1. Cu(111) deposited on orthorhombic perovskite-type SrHfO$_{3}$(001): ML-r2SCAN+rVV10 with HSE06 band edges electron barrier 2.14 eV